Surrogate-model predictions

Compound; Method; Remark; Work of separation [J/m²]
ThS2(100) [Pnma]/InAs(100) [F-43m] stack; ML-predicted r2SCAN+rVV10; -; 1.4
CoAl(110) [Pm-3m]/TaN(100) [Fm-3m] stack; ML-predicted r2SCAN+rVV10; -; 3
VNi3(101) [I4/mmm]/BaTe2(101) [I4/mcm] stack; ML-predicted r2SCAN+rVV10; this method failed a lab check: work of separation; 2.8
Co2B(101) [I4/mcm]/Se(10-10) [P3121] stack; ML-predicted r2SCAN+rVV10; this method failed a lab check: work of separation; 2.5
GaAs(100) [F-43m]/ZnIn2Se4(100) [I-4] stack; ML-predicted r2SCAN+rVV10; -; 2.7
TaSe3(10-1) [P21/m]/TiC(100) [Fm-3m] stack; ML-predicted r2SCAN+rVV10; -; 0.3
Ni3N(10-11) [P6322]/Na3OCl(100) [Pm-3m] stack; ML-predicted r2SCAN+rVV10; this method failed a lab check: work of separation; 1.7
Cr3C2(001) [Pnma]/NdOCl(001) [P4/nmm] stack; ML-predicted r2SCAN+rVV10; this method failed a lab check: work of separation; 0.9
Al-terminated Nb2AlC(0001) with a Re(0001) overlayer; ML-predicted r2SCAN+rVV10; this method has passed no lab check, and failed one on pairs that react; 4.4
Ni3Se2(11-20) [R32]/MgAl2O4(110) [Fd-3m] stack; ML-predicted r2SCAN+rVV10; this method failed a lab check: work of separation; 1.4
YSi2(10-11) [P6/mmm]/BaO(100) [Fm-3m] stack; ML-predicted r2SCAN+rVV10; this method failed a lab check: work of separation; 0.9
BeTe(110) [F-43m]/GeO2(10-10) [P3121] stack; ML-predicted r2SCAN+rVV10; -; 1.9
NbP(001) [I41md]/Pt(110) [Fm-3m] stack; ML-predicted r2SCAN+rVV10; -; 5.1
Gd2BiO2(101) [I4/mmm]/Bi2Te2S(0001) [R-3m] stack; ML-predicted r2SCAN+rVV10; this method failed a lab check: work of separation; 0.5
LaScO3(111) [Pnma]/RbDyS2(10-14) [R-3m] stack; ML-predicted r2SCAN+rVV10; -; 1.1
NiMnSb(110) [F-43m]/LaGa2(10-12) [P6/mmm] stack; ML-predicted r2SCAN+rVV10; -; 2
Pnma MoGe2(101) on I-42d SiO2(110); ML-predicted r2SCAN+rVV10; this method failed a lab check: work of separation; 1.5
YSi2(001) [I41/amd]/Cu3Au(100) [Pm-3m] stack; ML-predicted r2SCAN+rVV10; -; 3.2
P213 CoSi(100) on Immm Na2PtO2(001); ML-predicted r2SCAN+rVV10; this method failed a lab check: work of separation; 0.8
Y(0001) on LiTaO3(10−10) (lithium niobate structure); ML-predicted r2SCAN+rVV10; this method failed a lab check: a work of adhesion's change between two substrates; 2.1
Hf2N2S(0001) [P-3m1]/SrMg2Bi2(0001) [P-3m1] stack; ML-predicted r2SCAN+rVV10; -; 0.8
LuS(100) [Fm-3m]/HfB2(11-20) [P6/mmm] stack; ML-predicted r2SCAN+rVV10; -; 2.6
TaSb2(001) [C2/m]/TaB2(10-11) [P6/mmm] stack; ML-predicted r2SCAN+rVV10; -; 2.8
P63/mmc MoTe2(0001) on Fm-3m Mg2Sn(111); ML-predicted r2SCAN+rVV10; -; 0.5